Surrogate-model predictions

ML-predicted r²SCAN+rVV10 run on LaRu₂(110) [Fd3̄m] covered by MnPt(110) [P4/mmm] finished: work of separation = 3.6 J/m²
ML-predicted r²SCAN+rVV10 run on film of Bi(0001) on baddeleyite-type HfO₂(1̄11) (remark: this method failed a lab check: a work of adhesion's change between two substrates) finished: work of separation = 0.4 J/m²
ML-predicted r²SCAN+rVV10 run on I4/mmm ZrAl3(001) on I4/mcm Cr5B3(001) finished: work of separation = 5.3 J/m²
ML-predicted r²SCAN+rVV10 run on K₃As(101̄0) [P6₃/mmc] covered by InSe(0001) [P6₃/mmc] finished: work of separation = 0.3 J/m²
ML-predicted r²SCAN+rVV10 run on Fm-3m Co2FeAl(110) on Cmcm CrB(111) finished: work of separation = 4.3 J/m²
ML-predicted r²SCAN+rVV10 run on film of Pt(001) on Mo₂N(101) (remark: this method has passed no lab check, and failed one on pairs that react) finished: work of separation = 4 J/m²
ML-predicted r²SCAN+rVV10 run on Mo₅Ge₃(101) [I4/mcm] covered by NdPt₂(111) [Fd3̄m] finished: work of separation = 3.5 J/m²
ML-predicted r²SCAN+rVV10 run on Zr₃GeO₈(001) [I4̄2m] covered by Mo₃Ge(100) [Pm3̄n] (remark: this method failed a lab check: work of separation) finished: work of separation = 2.4 J/m²
ML-predicted r²SCAN+rVV10 run on BaGeF₆(011̄2) [R3̄m] covered by Ag(110) [Fm3̄m] (remark: this method failed a lab check: work of separation) finished: work of separation = 0.6 J/m²
ML-predicted r²SCAN+rVV10 run on Mg(0001) [P6₃/mmc] covered by CoGe(001) [C2/m] finished: work of separation = 2.3 J/m²
ML-predicted r²SCAN+rVV10 run on K₃OI(100) [Pm3̄m] covered by Sr₄P₂O(001) [I4/mmm] finished: work of separation = 1 J/m²
ML-predicted r²SCAN+rVV10 run on film of Rh(111) on LiTaO₃(112̄0) (remark: this method failed a lab check: a work of adhesion's change between two substrates) finished: work of separation = 1.3 J/m²
ML-predicted r²SCAN+rVV10 run on C2/c Cu6Sn5(001) on Pa-3 FeS2(100) (remark: this method failed a lab check: work of separation) finished: work of separation = 1.1 J/m²
ML-predicted r²SCAN+rVV10 run on CoPt(101) [P4/mmm] covered by Ta₄AlC₃(0001) [P6₃/mmc] finished: work of separation = 5.1 J/m²
ML-predicted r²SCAN+rVV10 run on P63/mmc V2AlC(0001) on Fm-3m Cs2PtCl6(100) (remark: this method failed a lab check: work of separation) finished: work of separation = 0.7 J/m²
ML-predicted r²SCAN+rVV10 run on Mo₃Te₄(101̄1) [R3̄] covered by HfSi₂(001) [Cmcm] finished: work of separation = 1.2 J/m²
ML-predicted r²SCAN+rVV10 run on film of Al(001) on IrSi(011) (remark: this method has passed no lab check, and failed one on pairs that react) finished: work of separation = 2.7 J/m²
ML-predicted r²SCAN+rVV10 run on LaCuOSe(101) [P4/nmm] covered by CdAs₂(100) [I4₁22] finished: work of separation = 0.6 J/m²
ML-predicted r²SCAN+rVV10 run on KI(110) [Fm3̄m] covered by Mg₂Sn(110) [Fm3̄m] finished: work of separation = 0.5 J/m²
ML-predicted r²SCAN+rVV10 run on AlN(101̄0) [P6₃mc] covered by WB₂(101̄2) [P6₃/mmc] (remark: this method failed a lab check: work of separation) finished: work of separation = 2.1 J/m²
ML-predicted r²SCAN+rVV10 run on Cu₃PSe₄(010) [Pmn2₁] covered by Ba₂TiO₄(001) [P2₁/c] finished: work of separation = 0.7 J/m²
ML-predicted r²SCAN+rVV10 run on film of Au(001) on WSi₂(110) (remark: this method has passed no lab check, and failed one on pairs that react) finished: work of separation = 2.7 J/m²
ML-predicted r²SCAN+rVV10 run on FeAl₃Si₂(001) [Pbcn] covered by PtGe₂(110) [Pnnm] finished: work of separation = 2.4 J/m²
ML-predicted r²SCAN+rVV10 run on Na₃Sb(101̄0) [P6₃/mmc] covered by Ti₂AlC(0001) [P6₃/mmc] (remark: this method failed a lab check: work of separation) finished: work of separation = 1.3 J/m²